## CuLuO3 (C2/m, monoclinic)
ML-r2SCAN+U results
tensile modulus: 143 GPa

## CoFe4Pt5 (P4/mmm, tetragonal)
ML-DFT-r2SCAN results
tensile modulus: 242 GPa